Surrogate-model predictions

| crystal | system | functional | migration barrier [eV] |
|---|---|---|---|
| 4H-silicon carbide | vacancy-mediated gold diffusion on the silicon sublattice, q = +1 | ML-estimated r2SCAN | 3.93 |
| θ-aluminum oxide | interstitial silver (Ag_i) diffusion, q = +2 | ML-estimated r2SCAN | 0.46 |